Estimates for ideal, clean interfaces

With ML-estimated r2SCAN+rVV10, we obtain for an As₂SO₆(001)/BaGeO₃(001) junction a W_sep of 0.48 J/m^2.
With ML-estimated r2SCAN+rVV10, we obtain for a cubic TaN(100)/ScPd₃(100) junction a W_sep of 2.81 J/m^2.
With ML-estimated r2SCAN+rVV10, we obtain for a Sc₅Si₃(0001)/trigonal La₂O₃(0001) junction (remark: this method failed a lab check: work of separation) a W_sep of 1.51 J/m^2.
With ML-estimated r2SCAN+rVV10, we obtain for an As(0001)/Cu₂SnTe₃(101) junction a W_sep of 0.51 J/m^2.
Calculations on P6/mmm YbSi2(10-11) on Im-3m W(111) with ML-estimated r2SCAN+rVV10 yield a W_sep of 3.78 J/m^2.
With ML-estimated r2SCAN+rVV10, we obtain for a ScPt(111)/Rh₂P(110) junction a W_sep of 3.12 J/m^2.
Calculations on a ZrSi(111)/Pd₇Se₄(100) junction with ML-estimated r2SCAN+rVV10 yield a W_sep of 2.81 J/m^2.
With ML-estimated r2SCAN+rVV10, we obtain for a BaMoO₃(100)/CaMg₂Sb₂(0001) junction (remark: this method failed a lab check: work of separation) a W_sep of 1.46 J/m^2.
Calculations on a Nb₃Sn(110)/GaP(110) junction with ML-estimated r2SCAN+rVV10 (remark: this method failed a lab check: work of separation) yield a W_sep of 3.53 J/m^2.
With ML-estimated r2SCAN+rVV10, we obtain for Ce(111) on a MoN-terminated δ-MoN-type MoN(11−20) substrate (remark: this method has passed no lab check, and failed one on pairs that react) a W_sep of 3.52 J/m^2.
With ML-estimated r2SCAN+rVV10, we obtain for Ta(110) on a rock salt-type VN(001) substrate (remark: this method has passed no lab check, and failed one on pairs that react) a W_sep of 3.28 J/m^2.
Calculations on a Zr₃AlN(001)/CaMg₂As₂(0001) junction with ML-estimated r2SCAN+rVV10 (remark: this method failed a lab check: work of separation) yield a W_sep of 1.43 J/m^2.